These calculated values have been blurred a little, so none is exact

{"compound": "corundum (alumina)", "system": "complex formed by a substitutional Cl impurity at the O site and a substitutional Hf impurity at the Al site (Cl_O–Hf_Al)", "method": "approximate DFT-HSE06", "E_bind (positive means attraction) for (Cl_O–Hf_Al)⁺² from Cl_O⁺¹ + Hf_Al⁺¹ [eV]": -0.5}
{"compound": "magnesium oxide", "system": "complex formed by a substitutional Al impurity at the Mg site and H in an interstitial position (Al_Mg–H_i)", "method": "approximate DFT-HSE06", "E_bind (positive means attraction) for EF at midgap [eV]": 0.06}
{"compound": "cubic indium oxide", "system": "complex formed by a substitutional F impurity at the O site and a substitutional Zr impurity at the In site (F_O–Zr_In)", "method": "approximate DFT-HSE06", "E_bind (positive means attraction) for EF at the CBM [eV]": -0.51}
{"compound": "monoclinic hafnium oxide", "system": "complex formed by a substitutional Sr impurity at the Hf site and a substitutional Zr impurity at the Hf site (Sr_Hf–Zr_Hf)", "method": "approximate DFT-HSE06", "remark": "the host may rearrange around Sr_Hf(0)", "E_bind (positive means attraction) for neutral pair from neutral constituents [eV]": -0.23}
{"compound": "ZrSiO4", "space_group": "I41/amd", "system": "Al on Si's site next to a vacancy of O", "method": "approximate DFT-HSE06", "(-1/0) acceptor level above the valence band [eV]": 3.54}
{"compound": "cubic Sc2O3", "space_group": "Ia-3", "system": "vacancy of Sc next to interstitial H", "method": "approximate DFT-HSE06", "remark": "the host may rearrange around v_Sc–H_i(+2); the host may rearrange around v_Sc(+1)", "E_bind (positive means attraction) for (v_Sc–H_i)⁺² from v_Sc⁺¹ + H_i⁺¹ [eV]": 1.08}
{"compound": "monoclinic ordered Hf0.5Zr0.5O2", "space_group": "Pc, No. 7", "system": "complex formed by a substitutional La impurity at the Hf site and a missing O atom (La_Hf–v_O), ordered alloy phase", "method": "approximate DFT-HSE06", "(-2/-1) double acceptor level above the valence band [eV]": 5.26}
{"compound": "beta-gallium oxide", "system": "complex formed by a substitutional C impurity at the O site and a substitutional F impurity at the O site (C_O–F_O)", "method": "approximate DFT-HSE06", "E_bind (positive means attraction) for (C_O–F_O)⁻¹ from C_O⁻² + F_O⁺¹ [eV]": 1.28}